Predictions of a model fitted to DFT

[ML-r²SCAN+rVV10] orthorhombic HfSi(001) grown on tetragonal InGaSb₂(001) [zincblende (100)]: interface dipole barrier = -0.4 eV
[ML-DFT (r2SCAN)] Ca1 Ga3 Ge2 Mg2 Pt1 [Amm2]: electronic DOS at the Fermi energy = 0.20 per eV per atom
[ML-r²SCAN+rVV10] C₁₄H₁₈Cl₂I₂N₂ [P1̄]: K/μ = 2.5
[ML-r²SCAN+rVV10] Cu2 Ge1 Se4 Sr1(0 1 1) slab [I222]: estimated forbidden gap width at the crystal surface = 0.2 eV
[ML-r²SCAN+rVV10 shifted to the HSE06 gap] S3 Sr1 Te1 [Pnma]: threshold energy for direct absorption of 10 per micrometer = 3.0 eV
[ML-HSE06+D3] Tl2CdGeSe4 [I-42m]: ρ = 7.3 g cm⁻³
[ML-r²SCAN+rVV10] amorphous 87SiO₂–13BaO (mol%) (remark: a learned potential made the glass): average coordination number of the cations = 4.4
[ML-DFT (r2SCAN)] Ce3Cu2Ga2 [Pbcm]: DOS at E_F = 1.0 per eV per atom
[ML-r²SCAN+rVV10] Hf1 Ir1 La4 Se2 [P2/m]: unscreened Drude ħω_p = 2.5 eV
[ML-r²SCAN+rVV10] Hg2 O1 Sc2 [Fd3̄m]: energy of the lowest plasmon mode = 10 eV
[ML-DFT (r2SCAN)] Ir6 La9 Rh2 Sc3 [F222]: stiffness coefficient c44 = 16 GPa
[ML-DFT (r2SCAN)] C2 Ga1 Ge1 Zr4 [P6̄m2]: universal anisotropy = 0.04
[ML-DFT (r2SCAN)] Ba4 Ga3 Pd1 [Pmm2]: perceptual lightness L* = 74
[ML-r²SCAN and r²SCAN+rVV10] Cl9 Cs3 Sc2 [R3̄c]: highest longitudinal-optic (LO) polar mode frequency = 370 cm^-1
[ML-r²SCAN+U] As2 O7 V1 [Fdd2], evaluated at temperature T = 300 K: median v_g of heat-carrying phonons = 2.3 km/s
[ML-DFT (r2SCAN)] B5 H1 Mg8 N10 [Imma], evaluated at temperature T = 300 K: Λ_median of heat-carrying phonons = 53 nm